Machine-learning estimates, not calculations

[ML-predicted r2SCAN+rVV10] cubic CdO(100) with a cubic RuSi(100) overlayer: work of separation W_sep = 2.2 J m⁻²
[ML-predicted r2SCAN+rVV10] P4/mmm MnIr(110) on P63mc CdSe(10-10) (remark: this method failed a lab check: work of separation): work of separation W_sep = 1.6 J m⁻²
[ML-predicted r2SCAN+rVV10] Pm-3m BaMoO3(100) on R-3m Ti8C5(01-12): work of separation W_sep = 3.9 J m⁻²
[ML-predicted r2SCAN+rVV10] F-43m AlP(100) on P4/nmm SnO(001): work of separation W_sep = 0.7 J m⁻²
[ML-predicted r2SCAN+rVV10] cubic ZnTe(110) with a tetragonal NbAs(101) overlayer (remark: this method failed a lab check: work of separation): work of separation W_sep = 1.3 J m⁻²
[ML-predicted r2SCAN+rVV10] Pb(111)/La2SiO5(−101) (X1 oxyorthosilicate type) interface (remark: this method failed a lab check: a work of adhesion's change between two substrates): work of separation W_sep = 0.5 J m⁻²
[ML-predicted r2SCAN+rVV10] cubic HfRu(100) with a cubic CoSi(111) overlayer: work of separation W_sep = 5 J m⁻²
[ML-predicted r2SCAN+rVV10] cubic La(100) with a cubic ZrW2(110) overlayer: work of separation W_sep = 3.2 J m⁻²
[ML-predicted r2SCAN+rVV10] cubic SrO(100) with a trigonal Mg4Ta2O9(0001) overlayer: work of separation W_sep = 1.3 J m⁻²
[ML-predicted r2SCAN+rVV10] Pm-3n Nb3Pt(111) on R-3m PtCoO2(0001): work of separation W_sep = 6.3 J m⁻²
[ML-predicted r2SCAN+rVV10] tetragonal MoB(001) with a tetragonal In(001) overlayer: work of separation W_sep = 1.9 J m⁻²
[ML-predicted r2SCAN+rVV10] cubic MgSe2(110) with an orthorhombic PtO2(110) overlayer: work of separation W_sep = 2.4 J m⁻²
[ML-predicted r2SCAN+rVV10] tetragonal PbClF(001) with an orthorhombic Sr2Sn(001) overlayer: work of separation W_sep = 0.7 J m⁻²
[ML-predicted r2SCAN+rVV10] cubic Rb2SnCl6(100) with a tetragonal Ti5Se4(110) overlayer (remark: this method failed a lab check: work of separation): work of separation W_sep = 0.4 J m⁻²
[ML-predicted r2SCAN+rVV10] P63/mmc Tl(10-10) on Cmcm VB(111): work of separation W_sep = 1.6 J m⁻²
[ML-predicted r2SCAN+rVV10] rhombohedral MgCN2(01-12) with a monoclinic TaAs2(20-1) overlayer (remark: this method failed a lab check: work of separation): work of separation W_sep = 0.5 J m⁻²
[ML-predicted r2SCAN+rVV10] orthorhombic DyCl3(021) with a cubic RbCl(100) overlayer: work of separation W_sep = 0.2 J m⁻²
[ML-predicted r2SCAN+rVV10] rhombohedral NaHF2(11-20) with a cubic RuAl(110) overlayer (remark: this method failed a lab check: work of separation): work of separation W_sep = 0.5 J m⁻²
[ML-predicted r2SCAN+rVV10] cubic TiN(100) with a hexagonal Cr2AlC(10-10) overlayer: work of separation W_sep = 1.3 J m⁻²
[ML-predicted r2SCAN+rVV10] P63/mmc WB2(0001) on R3m Ga3PO7(11-20) (remark: this method failed a lab check: work of separation): work of separation W_sep = 3.3 J m⁻²
[ML-predicted r2SCAN+rVV10] cubic ZrN(100) with an orthorhombic BaAg2(011) overlayer: work of separation W_sep = 1 J m⁻²
[ML-predicted r2SCAN+rVV10] rhombohedral ZnGeO3(0001) with a cubic Mg2Si(111) overlayer: work of separation W_sep = 1.5 J m⁻²
[ML-predicted r2SCAN+rVV10] orthorhombic LaLuO3(100) with a cubic PtSn2(110) overlayer (remark: this method failed a lab check: work of separation): work of separation W_sep = 0.9 J m⁻²
[ML-predicted r2SCAN+rVV10] tetragonal NbIr(101) with an orthorhombic Y3Ge5(001) overlayer: work of separation W_sep = 3 J m⁻²
[ML-predicted r2SCAN+rVV10] F-43m NbFeSb(100) on Pm-3m BaSnO3(100): work of separation W_sep = 2.2 J m⁻²
[ML-predicted r2SCAN+rVV10] cubic MgPd(100) with a hexagonal Er(0001) overlayer: work of separation W_sep = 3.5 J m⁻²
[ML-predicted r2SCAN+rVV10] orthorhombic PbBi2S4(001) with a cubic Ir(111) overlayer (remark: this method failed a lab check: work of separation): work of separation W_sep = 2 J m⁻²
[ML-predicted r2SCAN+rVV10] Fm-3m PrH2(111) on Fd-3m Fe3O4(111): work of separation W_sep = 2.1 J m⁻²
[ML-predicted r2SCAN+rVV10] monoclinic TiO(001) with an orthorhombic Ag3Sn(001) overlayer: work of separation W_sep = 1.9 J m⁻²
[ML-predicted r2SCAN+rVV10] Y(0001)/TaN-terminated Ta2N(10−11) (ε-Fe2N type) interface (remark: this method has passed no lab check, and failed one on pairs that react): work of separation W_sep = 3.1 J m⁻²
[ML-predicted r2SCAN+rVV10] monoclinic TaTe2(20-1) with a cubic BaNbO3(110) overlayer: work of separation W_sep = 0.8 J m⁻²
[ML-predicted r2SCAN+rVV10] orthorhombic FeAl3Si2(100) with a cubic NbC(100) overlayer: work of separation W_sep = 1.6 J m⁻²